Estimates for ideal, clean interfaces

hexagonal NdGa$_{2}$(10$\bar{1}$2) deposited on tetragonal AgGaSe$_{2}$(110)
functional: estimated r²SCAN+rVV10
remark: this method failed a lab check: work of separation
W$_{sep}$: 1.67 J m-2

hexagonal Lu(0001) deposited on hexagonal Dy(0001)
functional: estimated r²SCAN+rVV10
W$_{sep}$: 2.42 J m-2

cubic Ni(111) deposited on rhombohedral Y$_{2}$C(0001)
functional: estimated r²SCAN+rVV10
W$_{sep}$: 3.7 J m-2

AgMg(110) on MoN-ended MoN(11−20) (δ-MoN structure)
functional: estimated r²SCAN+rVV10
remark: this method has passed no lab check, and failed one on pairs that react
W$_{sep}$: 2.34 J m-2

rhombohedral Ca$_{2}$Pt$_{3}$O$_{8}$(0001) deposited on trigonal HfSe$_{2}$(0001)
functional: estimated r²SCAN+rVV10
W$_{sep}$: 0.37 J m-2

orthorhombic RuB$_{2}$(110) deposited on hexagonal Be(10$\bar{1}$0)
functional: estimated r²SCAN+rVV10
W$_{sep}$: 3.73 J m-2

I4/mmm La2O2Te(101) on P63mc CdS(10-10)
functional: estimated r²SCAN+rVV10
W$_{sep}$: 0.86 J m-2

F-43m AlSb(110) on I4/mmm Ca4P2O(001)
functional: estimated r²SCAN+rVV10
W$_{sep}$: 0.65 J m-2

R-3m B(11-20) on P4/nmm PrOI(001)
functional: estimated r²SCAN+rVV10
W$_{sep}$: 0.33 J m-2

orthorhombic CuSe$_{2}$(010) deposited on cubic Sc$_{4}$C$_{3}$(110)
functional: estimated r²SCAN+rVV10
remark: this method failed a lab check: work of separation
W$_{sep}$: 3.7 J m-2

monoclinic MoTe$_{2}$(001) deposited on monoclinic NdPO$_{4}$(001)
functional: estimated r²SCAN+rVV10
remark: this method failed a lab check: work of separation
W$_{sep}$: 0.3 J m-2

hexagonal Re(10$\bar{1}$0) deposited on cubic Ti$_{3}$AlN(110)
functional: estimated r²SCAN+rVV10
W$_{sep}$: 4.63 J m-2

tetragonal Hf$_{5}$Te$_{4}$(100) deposited on cubic Nb$_{3}$Sn(110)
functional: estimated r²SCAN+rVV10
W$_{sep}$: 2.76 J m-2

Fm-3m Cu(100) on Pm-3m YPt3(110)
functional: estimated r²SCAN+rVV10
W$_{sep}$: 3.71 J m-2

cubic Al(110) deposited on cubic HfRu(110)
functional: estimated r²SCAN+rVV10
W$_{sep}$: 3.24 J m-2

cubic FeNi$_{3}$(110) deposited on trigonal GaAsO$_{4}$(01$\bar{1}$2)
functional: estimated r²SCAN+rVV10
remark: this method failed a lab check: work of separation
W$_{sep}$: 1.85 J m-2

cubic Mo(100) deposited on monoclinic Sr$_{2}$Ru$_{3}$O$_{10}$(10$\bar{1}$)
functional: estimated r²SCAN+rVV10
W$_{sep}$: 4.67 J m-2

Pm-3m ErMg(110) on Pnma SrCaSn(100)
functional: estimated r²SCAN+rVV10
remark: this method failed a lab check: work of separation
W$_{sep}$: 1.12 J m-2

Pm-3m TbZn(111) on P6/mmm ScB2(10-11)
functional: estimated r²SCAN+rVV10
W$_{sep}$: 2.59 J m-2

cubic ZrN(100) deposited on cubic CsAu(110)
functional: estimated r²SCAN+rVV10
remark: this method failed a lab check: work of separation
W$_{sep}$: 0.8 J m-2

I4/mmm SrGa4(112) on I4/mmm SnF4(001)
functional: estimated r²SCAN+rVV10
remark: this method failed a lab check: work of separation
W$_{sep}$: 1.06 J m-2

cubic Cu$_{2}$O(111) deposited on cubic KCl(100)
functional: estimated r²SCAN+rVV10
W$_{sep}$: 0.56 J m-2

P-3m1 BaMg2As2(0001) on F-43m AlSb(111)B
functional: estimated r²SCAN+rVV10
W$_{sep}$: 1.08 J m-2

cubic K$_{2}$SiF$_{6}$(110) deposited on orthorhombic PrScO$_{3}$(100)
functional: estimated r²SCAN+rVV10
W$_{sep}$: 0.75 J m-2

hexagonal NiSb(10$\bar{1}$0) deposited on cubic ZrRh$_{3}$(100)
functional: estimated r²SCAN+rVV10
W$_{sep}$: 2.97 J m-2

TiAl(101) on TiAl-ended Ti3AlN(111) (antiperovskite structure)
functional: estimated r²SCAN+rVV10
remark: this method has passed no lab check, and failed one on pairs that react
W$_{sep}$: 3.97 J m-2

TaN(10$\bar{1}$0) [P$\bar{6}$m2] deposited on trigonal CaZn$_{2}$As$_{2}$(0001)
functional: estimated r²SCAN+rVV10
remark: this method failed a lab check: work of separation
W$_{sep}$: 0.72 J m-2

P6322 Ni3N(0001) on P4/nmm LaOF(100)
functional: estimated r²SCAN+rVV10
remark: this method failed a lab check: work of separation
W$_{sep}$: 1.07 J m-2

Al(001)/B-terminated ScB$_{2}$(11$\bar{2}$1) interface
functional: estimated r²SCAN+rVV10
remark: this method has passed no lab check, and failed one on pairs that react
W$_{sep}$: 2.95 J m-2

cubic TaC(100) deposited on cubic TbTe(100)
functional: estimated r²SCAN+rVV10
W$_{sep}$: 1.19 J m-2

R-3m Ca2AsI(0001) on Fm-3m NaF(100)
functional: estimated r²SCAN+rVV10
W$_{sep}$: 0.13 J m-2

Ni(001)/WO$_{2}$(100) interface
functional: estimated r²SCAN+rVV10
remark: this method has passed no lab check, and failed one on pairs that react
W$_{sep}$: 2.59 J m-2